Ir(111)/rock salt-structured KCl(110) interface | ML-r2SCAN+rVV10 with HSE06 band edges | electron barrier: 3.3 eV
Ir(001)/β-NaFeO2-structured MgSiN₂(010) interface | ML-r2SCAN+rVV10 with HSE06 band edges | electron barrier: 3.3 eV
Cu₃Au(111)/orthorhombic perovskite-structured SrHfO₃(001) interface | ML-r2SCAN+rVV10 with HSE06 band edges | electron barrier: 2.3 eV
Al(001) on ZnWO4(010) (wolframite structure) | ML-r2SCAN+rVV10 with HSE06 band edges | electron barrier: 0.3 eV
K(110)/BN(0001) (layered boron nitride type) interface | ML-r2SCAN+rVV10 with HSE06 band edges | electron barrier: 1.1 eV
Be(0001)/Si₃N₄(0001) (β-silicon nitride type) interface | ML-r2SCAN+rVV10 with HSE06 band edges | electron barrier: 3.9 eV
Pt(001)/M′-fergusonite-structured YTaO₄(1̄11) interface | ML-r2SCAN+rVV10 with HSE06 band edges | electron barrier: 2.6 eV
Pd(111)/monazite-structured LaPO₄(001) interface | ML-r2SCAN+rVV10 with HSE06 band edges | electron barrier: 4.0 eV
CoAl(110)/Hf-terminated orthorhombic perovskite-structured SrHfO₃(010) interface | ML-r2SCAN+rVV10 with HSE06 band edges | electron barrier: 2.5 eV
TiN(001)/scheelite-structured LiYF₄(101) interface | ML-r2SCAN+rVV10 with HSE06 band edges | electron barrier: 2.6 eV
Os(0001)/rock salt-structured NaF(110) interface | ML-r2SCAN+rVV10 with HSE06 band edges | electron barrier: 3.8 eV
Ir(001)/SrO-terminated cubic perovskite-structured SrTiO₃(001) interface | ML-r2SCAN+rVV10 with HSE06 band edges | electron barrier: 1.0 eV